Estimated by a model fitted to DFT

rutile GeO2, (N(O) + B(Ge)) complex by ML-hybrid DFT (HSE06) -> E_bind for neutral pair from neutral constituents (isolated defects minus complex) 0.83 eV
cubic BAs, (Na(B) + Al(B)) complex by ML-predicted hybrid DFT (HSE06) -> E_bind for Al(B)[0] + Na(B)[2−] → (Al(B)-Na(B))[2−] (isolated defects minus complex) -0.01 eV
ZnO, (Li(i) + Al(Zn)) complex by ML-hybrid DFT (HSE06) -> E_bind for neutral pair from neutral constituents (isolated defects minus complex) -0.59 eV
bixbyite In2O3, (Fe(i) + Ti(In)) complex by estimated hybrid DFT (HSE06) -> E_bind for Ti(In)[+] + Fe(i)[+] → (Ti(In)-Fe(i))[2+] (isolated defects minus complex) -0.27 eV
ferroelectric orthorhombic HfO2, (Sn(Hf) + Al(Hf)) complex by ML-estimated hybrid DFT (HSE06) -> E_bind for Al(Hf)[−] + Sn(Hf)[2−] → (Al(Hf)-Sn(Hf))[3−] (isolated defects minus complex) 0.18 eV
wurtzite AlN (P63mc), Ge on Al's site next to La on Al's site by ML-hybrid DFT (HSE06) -> E_bind for neutral pair from neutral constituents (isolated defects minus complex) 0.44 eV
quartz (SiO2) (P3_221), (N(i) + F(i)) complex by ML-hybrid DFT (HSE06) -> E_bind for neutral pair from neutral constituents (isolated defects minus complex) 3.17 eV
2H-WSe2 (P6_3/mmc), (Cr(i) + Al(W)) complex by ML-hybrid DFT (HSE06) -> E_bind for Al(W)[2−] + Cr(i)[2+] → (Al(W)-Cr(i))[0] (isolated defects minus complex) 2.12 eV
GaP, (H(i) + Mo(Ga)) complex by ML-hybrid DFT (HSE06) -> E_bind for E_F = E_v + E_g/2 (isolated defects minus complex) 0.9 eV
anatase TiO2, (Cr(i) + Li(Ti)) complex by ML-hybrid DFT (HSE06) -> E_bind for Li(Ti)[3−] + Cr(i)[+] → (Li(Ti)-Cr(i))[2−] (isolated defects minus complex) 0.87 eV
monoclinic Ga2O3, (V(O) + Nb(Ga)) complex by ML-hybrid DFT (HSE06) -> E_bind for Nb(Ga)[+] + V(O)[0] → (Nb(Ga)-V(O))[+] (isolated defects minus complex) 0.01 eV
diamond cubic Si (Fd-3m), Pt on Si's site next to interstitial Cr by ML-predicted hybrid DFT (HSE06) -> E_bind for Pt(Si)[0] + Cr(i)[+] → (Pt(Si)-Cr(i))[+] (isolated defects minus complex) 0.85 eV
4H-SiC, (Sn(Si) + As(Si)) complex by ML-hybrid DFT (HSE06) -> E_bind for neutral pair from neutral constituents (isolated defects minus complex) -0.03 eV
BN (F-43m), Sc on B's site next to Zn on B's site by ML-estimated hybrid DFT (HSE06) -> E_bind for n-type limit, E_F = E_c (isolated defects minus complex) -0.19 eV
cuprite (Cu2O), (Cl(i) + Ni(Cu)) complex by surrogate hybrid DFT (HSE06) -> E_bind for Ni(Cu)[0] + Cl(i)[+] → (Ni(Cu)-Cl(i))[+] (isolated defects minus complex) 0.48 eV
CaF2 (Fm-3m), (Mn(Ca) + Be(Ca)) complex by estimated hybrid DFT (HSE06) -> E_bind for E_F = E_v + E_g/2 (isolated defects minus complex) 0.3 eV
corundum (Al2O3), (La(Al) + Be(Al)) complex by ML-hybrid DFT (HSE06) -> E_bind for neutral pair from neutral constituents (isolated defects minus complex) 0.95 eV
ZnGaInO4 (P2/m), (V(Ga) + Ca(In)) complex, ordered arrangement of the alloy atoms by surrogate hybrid DFT (HSE06) -> E_bind for E_F = E_v + E_g/2 (isolated defects minus complex) 0.31 eV
CdTe, (Cr(i) + V(Cd)) complex by estimated hybrid DFT (HSE06) -> E_bind for V(Cd)[0] + Cr(i)[+] → (V(Cd)-Cr(i))[+] (isolated defects minus complex) 1.01 eV
ceria (CeO2) (Fm-3m), Se on O's site next to Si on Ce's site by ML-predicted hybrid DFT (HSE06) -> E_bind for neutral pair from neutral constituents (isolated defects minus complex) 1.23 eV
Ge, (Pt(Ge) + C(Ge)) complex by ML-estimated hybrid DFT (HSE06) -> E_bind for C(Ge)[0] + Pt(Ge)[−] → (C(Ge)-Pt(Ge))[−] (isolated defects minus complex) 0.38 eV
ordered Hf0.5Zr0.5O2 (Pc), (W(Zr) + B(Hf)) complex, ordered arrangement of the alloy atoms by ML-hybrid DFT (HSE06) -> E_bind for B(Hf)[2−] + W(Zr)[3−] → (B(Hf)-W(Zr))[5−] (isolated defects minus complex) -0.05 eV
monoclinic ZrO2, (V(Zr) + La(Zr)) complex by ML-predicted hybrid DFT (HSE06) -> E_bind for La(Zr)[−] + V(Zr)[4−] → (La(Zr)-V(Zr))[5−] (isolated defects minus complex) -0.16 eV
zinc-blende GaAs (F-43m), W on Ga's site next to interstitial Co by ML-predicted hybrid DFT (HSE06) -> E_bind for W(Ga)[0] + Co(i)[+] → (W(Ga)-Co(i))[+] (isolated defects minus complex) 0.31 eV
2H-MoS2, (V(Mo) + Si(Mo)) complex by ML-hybrid DFT (HSE06) -> E_bind for Si(Mo)[2−] + V(Mo)[−] → (Si(Mo)-V(Mo))[3−] (isolated defects minus complex) 0.47 eV
tetragonal TiSrO3 (I4/mcm), (Re(Ti) + Cu(Sr)) complex by ML-estimated hybrid DFT (HSE06) -> E_bind for Fermi level at the host's own trapped hole's level (isolated defects minus complex) 0.2 eV
InP, (Na(i) + F(i)) complex by estimated hybrid DFT (HSE06) -> E_bind for F(i)[−] + Na(i)[+] → (F(i)-Na(i))[0] (isolated defects minus complex) 0.55 eV
GaN, (Li(i) + Si(Ga)) complex by ML-estimated hybrid DFT (HSE06) -> E_bind for E_F = E_v + E_g/2 (isolated defects minus complex) -0.5 eV
zircon (ZrSiO4), (N(O) + Ba(Si)) complex by ML-estimated hybrid DFT (HSE06) -> E_bind for E_F = E_v + E_g/2 (isolated defects minus complex) 0.08 eV
ZnSe, (V(Se) + Sb(Zn)) complex by ML-predicted hybrid DFT (HSE06) -> E_bind for Sb(Zn)[+] + V(Se)[0] → (Sb(Zn)-V(Se))[+] (isolated defects minus complex) 1.12 eV
rhombohedral perovskite AlLaO3, (Re(Al) + In(Al)) complex by estimated hybrid DFT (HSE06) -> E_bind for neutral pair from neutral constituents (isolated defects minus complex) 0.09 eV
A-type La2O3, (V(O) + Sb(La)) complex by ML-hybrid DFT (HSE06) -> E_bind for Sb(La)[2+] + V(O)[2+] → (Sb(La)-V(O))[4+] (isolated defects minus complex) 0.05 eV